Rough figures, taken from calculations and perturbed at random.

Checked the approximate hybrid DFT (HSE06) metastable donor ionization energy (0/+) for tellurium-site phosphorus neighboring a cadmium vacancy (P_Te–V_Cd) in cubic CdTe (remark: the host may rearrange around P_Te–v_Cd(+1); the host may rearrange around P_Te–v_Cd(0); P_Te–v_Cd can rearrange into a lower defect) and got about 0.51 eV.
For gallium-site indium neighboring a gallium interstitial (In_Ga–Ga_i) in wurtzite GaN (P63mc), we find the approximate hybrid DFT (HSE06) metastable E_c − ε(+/2+) to be 1.18 eV.
If approximate hybrid DFT (HSE06) is used for germanium-site arsenic neighboring germanium-site arsenic (As_Ge–As_Ge) in rutile GeO2 (P42/mnm), the resulting metastable donor ionization energy (0/+) is about 1.43 eV.
Property: metastable E_c − ε(2-/-); system: Zr on Sc's site next to interstitial H in cubic Sc2O3 (Ia-3); approximate hybrid DFT (HSE06) value: -0.3 eV.
Turning to oxygen-site nitrogen neighboring aluminum-site zinc (N_O–Zn_Al) in α-Al2O3, the approximate hybrid DFT (HSE06) metastable donor ionization energy (0/+) amounts to about 6.82 eV.
